Estimates for ideal, clean interfaces

Pm-3n Nb3Pt(111) on Pnnm Zr2Se(010) / surrogate r²SCAN+rVV10 / interface separation energy: 3.26 J/m²
Pnma TiSi(210) deposited on P21/m Nb2Se3(10-1) / surrogate r²SCAN+rVV10 / interface separation energy: 0.96 J/m²
Pbca HfO2(010) deposited on Fd-3m C(110) / surrogate r²SCAN+rVV10 / interface separation energy: 2.48 J/m²
P21/m ZrTe3(001) on I41/amd YPO4(110) / surrogate r²SCAN+rVV10 (remark: this method failed a lab check: work of separation) / interface separation energy: 0.29 J/m²
R-3m NaTmS2(10-14) deposited on Fddd Sc2Te3(001) / surrogate r²SCAN+rVV10 / interface separation energy: 0.56 J/m²
Sb(0001)/C49-type TiSi2(111) interface / surrogate r²SCAN+rVV10 (remark: this method has passed no lab check, and failed one on pairs that react) / work of interfacial separation per unit area: 0.78 J/m²
Fm-3m LaSb(100) deposited on Pnnm NiSb2(101) / surrogate r²SCAN+rVV10 / interface separation energy: 1.24 J/m²
Pmmn TaNi3(100) on Cmcm CaTi2O4(010) / surrogate r²SCAN+rVV10 / interface separation energy: 2.56 J/m²
Pnma GaO2H(100) deposited on I4/mmm Ba2ZrO4(001) / surrogate r²SCAN+rVV10 / interface separation energy: 0.92 J/m²
Fm-3m PtSn2(110) on P42/mnm TiO2(110) / surrogate r²SCAN+rVV10 (remark: this method failed a lab check: work of separation) / interface separation energy: 0.56 J/m²
P4/mmm TaRu(111) deposited on I41/amd NbBO4(110) / surrogate r²SCAN+rVV10 (remark: this method failed a lab check: work of separation) / interface separation energy: 2.37 J/m²
I4/mmm Mn3Ga(001) on Cmcm CrB(010) / surrogate r²SCAN+rVV10 / interface separation energy: 4.62 J/m²
Pm-3m SrMg(111) deposited on Fm-3m ScSb(100) / surrogate r²SCAN+rVV10 / interface separation energy: 1.19 J/m²
Fm-3m Co2MnGe(110) deposited on Pnma Sb2Se3(100) / surrogate r²SCAN+rVV10 (remark: this method failed a lab check: work of separation) / interface separation energy: 1.68 J/m²
I4/mmm Ca4As2O(001) deposited on R-3c PrAlO3(11-20) / surrogate r²SCAN+rVV10 / interface separation energy: 1.03 J/m²
C2/c Cu6Sn5(001) deposited on P4/nmm CaHCl(001) / surrogate r²SCAN+rVV10 (remark: this method failed a lab check: work of separation) / interface separation energy: 0.27 J/m²
Fm-3m GdSb(100) on Fm-3m CaS(100) / surrogate r²SCAN+rVV10 (remark: this method failed a lab check: work of separation) / interface separation energy: 0.72 J/m²
F-43m InP(100) deposited on Fm-3m Mg2Sn(111) / surrogate r²SCAN+rVV10 / interface separation energy: 1.41 J/m²
Fm-3m YH2(111) deposited on P63/mmc Tl(0001) / surrogate r²SCAN+rVV10 / interface separation energy: 1.07 J/m²
Pm-3n W(110) deposited on R-3m PdCoO2(01-12) / surrogate r²SCAN+rVV10 / interface separation energy: 3.57 J/m²
I4/mmm Sr4P2O(101) deposited on I222 Ag2BaSnSe4(010) / surrogate r²SCAN+rVV10 / interface separation energy: 0.65 J/m²
Fd-3m SrPd2(110) deposited on Fm-3m Rh(100) / surrogate r²SCAN+rVV10 / interface separation energy: 3.4 J/m²
Pnma Co2Si(100) deposited on I4/m Nb5Se4(110) / surrogate r²SCAN+rVV10 / interface separation energy: 2.55 J/m²
Im-3m Mo(110) deposited on F-43m ZnS(111)A / surrogate r²SCAN+rVV10 (remark: this method failed a lab check: work of separation) / interface separation energy: 1.97 J/m²
Im-3m Fe(110) on I-42m Cu2ZnGeSe4(101) / surrogate r²SCAN+rVV10 (remark: this method failed a lab check: work of separation) / interface separation energy: 2.57 J/m²
Pm-3m AuZn(111) deposited on Fm-3m Co2MnGa(110) / surrogate r²SCAN+rVV10 / interface separation energy: 2.68 J/m²
C2/m TaSb2(001) deposited on I41/amd Sn(101) / surrogate r²SCAN+rVV10 / interface separation energy: 1.92 J/m²
Pm-3n Mo3Ge(111) on P63/mmc InGaO3(0001) / surrogate r²SCAN+rVV10 (remark: this method failed a lab check: work of separation) / interface separation energy: 2.66 J/m²
P21/c SrNb2O6(011) deposited on R-3m Sb2Te3(0001) / surrogate r²SCAN+rVV10 / interface separation energy: 0.3 J/m²
P63/mmc Ru2B3(10-12) on Fm-3m NaCl(100) / surrogate r²SCAN+rVV10 (remark: this method failed a lab check: work of separation) / interface separation energy: 0.58 J/m²
P-6m2 ZrTe(11-20) deposited on I-42m Ag2BaGeS4(100) / surrogate r²SCAN+rVV10 (remark: this method failed a lab check: work of separation) / interface separation energy: 0.91 J/m²
Pnnm PtGe2(101) deposited on Fm-3m VN(100) / surrogate r²SCAN+rVV10 / interface separation energy: 1.45 J/m²